Output of a DFT surrogate (not simulated directly)

monoclinic YMnF7 in P2_1/c by ML-DFT-HSE06 -> estimated band gap 5.14 eV
orthorhombic NaRbZnAs in Pnma by ML-DFT-HSE06 -> estimated band gap 0.21 eV
orthorhombic Ta3Mn10Nb2Te30 in Cmmm by ML-DFT-HSE06 -> estimated band gap 0.00 eV
orthorhombic BaTi4Te6 in Cmcm by ML-DFT-HSE06 -> estimated band gap 0.00 eV
tetragonal Ba8CuSn12Pd3Pt16 in P-4m2 by ML-DFT-HSE06 -> estimated band gap 0.00 eV
rhombohedral In3AsS3 in R3m by ML-DFT-HSE06 -> estimated band gap 1.35 eV
monoclinic CuAsO2Cl in P2_1/m by ML-DFT-HSE06 -> estimated band gap 2.60 eV
monoclinic Ba3Be4Si4Nd4O21 in P2_1 by ML-G0W0 with spin-orbit coupling (remark: 4f levels left out) -> estimated band gap 7.49 eV
cubic La4Si3O12 in I-43d by ML-DFT-HSE06 -> estimated band gap 6.24 eV
orthorhombic Mg2Fe4Se3S5 in Cmce by ML-DD-r2SCANH with spin-orbit coupling -> estimated band gap 1.94 eV
tetragonal Ra8As5Cl in I-4 by ML-DFT-HSE06 -> estimated band gap 1.44 eV
monoclinic Ac8Zr3TiO20 in P2_1/c by ML-DFT-HSE06 -> estimated band gap 4.84 eV
BaCe2AgS5 in I4/mcm by ML-DFT-HSE06 -> estimated band gap 0.08 eV
rhombohedral Bi4Se in R-3m by ML-GW (G0W0@HSE06) -> estimated band gap 0.10 eV
tetragonal Na3Tb4Al6Cu3Te18 in I-4 by ML-G0W0 with spin-orbit coupling (remark: 4f levels left out) -> estimated band gap 1.95 eV
monoclinic Cs2Ba2NpO6 in C2/m by ML-DFT-HSE06 -> estimated band gap 4.08 eV